Estimates for ideal, clean interfaces

ML-r2SCAN+rVV10 gives the Li(110)/La2SiO5(−101) interface (remark: this method failed a lab check: a work of adhesion's change between two substrates) a work of interfacial separation per unit area of 0.94 J/m2.
ML-r2SCAN+rVV10 gives F-43m ZrCoBi(110) covered by Pm-3m RbHgF3(110) an interface separation energy of 2.99 J/m2.
ML-r2SCAN+rVV10 predicts that I4/mcm TiSb2(101) covered by Cmc21 WP2(021) has an interface separation energy of 1.52 J/m2.
ML-r2SCAN+rVV10 gives Im-3m Cr(100) covered by Fm-3m Ag(100) an interface separation energy of 3.12 J/m2.
ML-r2SCAN+rVV10 gives Pm-3n Mo3Si(100) covered by Fm-3m Au(100) an interface separation energy of 3.43 J/m2.
ML-r2SCAN+rVV10 predicts that Pt3Sn(111) on IrO2(100) (rutile structure) (remark: this method has passed no lab check, and failed one on pairs that react) has a work of interfacial separation per unit area of 2.35 J/m2.
ML-r2SCAN+rVV10 predicts that P63/mmc SrAgP(0001) covered by Im-3m Ta(110) (remark: this method failed a lab check: work of separation) has an interface separation energy of 2.68 J/m2.
ML-r2SCAN+rVV10 predicts that P6/mmm YB2(10-11) covered by P42/mnm TaO2(101) has an interface separation energy of 2.73 J/m2.
ML-r2SCAN+rVV10 gives P213 RuSi(100) covered by Im-3m Nb(100) (remark: this method failed a lab check: work of separation) an interface separation energy of 4.78 J/m2.
ML-r2SCAN+rVV10 predicts that Pnma Co2Si(101) on P-3m1 BaMg2P2(0001) (remark: this method failed a lab check: work of separation) has an interface separation energy of 2.11 J/m2.
ML-r2SCAN+rVV10 predicts that P2/c InTaO4(010) covered by P63/mmc LiO(0001) has an interface separation energy of 1.03 J/m2.
ML-r2SCAN+rVV10 gives Pnma SrCaSn(001) covered by I4/mmm La2O2Te(102) an interface separation energy of 0.72 J/m2.
ML-r2SCAN+rVV10 predicts that Fm-3m Ir(110) covered by I4/mmm TiH2(112) has an interface separation energy of 4.02 J/m2.
ML-r2SCAN+rVV10 predicts that Fm-3m SrS(100) covered by Fm-3m TiC(100) (remark: this method failed a lab check: work of separation) has an interface separation energy of 0.68 J/m2.
ML-r2SCAN+rVV10 gives Im-3m Mo(100) on Fm-3m RbBr(100) (remark: this method failed a lab check: work of separation) an interface separation energy of 0.45 J/m2.
ML-r2SCAN+rVV10 gives Fm-3m TaC(100) on P63/mmc Er(0001) an interface separation energy of 2.99 J/m2.